Nb5PdB3 (Pm, no. 6) by ML-r2SCAN → estimated band gap 0.0 eV
Te5H28C28O5 (P-1, no. 2) by ML-r²SCAN+rVV10 → estimated band gap 1.5 eV
Rb3MgH5 (I4/mcm) by ML-r²SCAN+rVV10 → estimated band gap 3.5 eV
Hf5ZrBi2 (I4/mcm, no. 140) by ML-r²SCAN+rVV10 → estimated band gap 0.0 eV
K2S5 (Pnma) by ML-r²SCAN+rVV10 → estimated band gap 2.0 eV
MnCr4In7Te18 (P-42m, no. 111) by ML-r²SCAN+rVV10 → estimated band gap 0.0 eV
K15Rb5Na4Se4O8 (P4/mmm, no. 123) by ML-r²SCAN+rVV10 → estimated band gap 1.5 eV
C8H8OS (P21/c, no. 14) by ML-r²SCAN+rVV10 → estimated band gap 3.0 eV
Ru4GaAs3 (R3) by ML-r2SCAN → estimated band gap 0.0 eV
Zr11Sc2Pt2Se8O3 (R-3m, no. 166) by ML-r2SCAN → estimated band gap 0.0 eV
YSn2TaN4 (Pbca) by ML-r²SCAN+rVV10 → estimated band gap 0.6 eV
Na5Lu4Ge4O16F (I-4, no. 82) by ML-r2SCAN → estimated band gap 4.5 eV
Sr16HgTi7O32 (P2/m, no. 10) by ML-r2SCAN → estimated band gap 0.7 eV
HfZr5Si4 (Amm2, no. 38) by ML-r2SCAN → estimated band gap 0.0 eV
Ba2PtCuGa4 (Amm2, no. 38) by ML-r2SCAN → estimated band gap 0.0 eV
BaCa3Ce2Sn3N (P-42m) by ML-r²SCAN+rVV10 → estimated band gap 0.0 eV